Rough figures, taken from calculations and perturbed at random

formula & space group & system & theory & remark & result \\
\hline
ferroelectric orthorhombic hafnium oxide & - & Ti$_{Hf}$–N$_{O}$ pair & approximate HSE & - & pairing energy for N$_{O}^{3+}$ + Ti$_{Hf}^{0}$ ⇌ (N$_{O}$–Ti$_{Hf}$)$^{3+}$ (energy released on pairing) 1.84 eV \\
alpha-Al2O3 & R-3c & vacancy of Al next to interstitial H & approximate HSE & - & E(2-/1-) - E$_{VBM}$ 1.52 eV \\
4H-silicon carbide & - & P$_{C}$–F$_{C}$ pair & approximate HSE & - & pairing energy for neutral defects (energy released on pairing) 2.09 eV \\
wurtzite gallium nitride & - & hafnium interstitial migration, +2 charge state & approximate r²SCAN & In r2SCAN a form with the displaced host atom further from the guest, or the host further rearranged, lies up to 0.1 eV below the lowest compact form & barrier to migration along the (0 0 1) plane 1.38 eV \\
m-zirconia & - & Y$_{Zr}$–Y$_{Zr}$ pair & approximate HSE & - & pairing energy for Y$_{Zr}^{0}$ + Y$_{Zr}^{0}$ ⇌ (Y$_{Zr}$–Y$_{Zr}$)$^{0}$ (energy released on pairing) 1.5 eV \\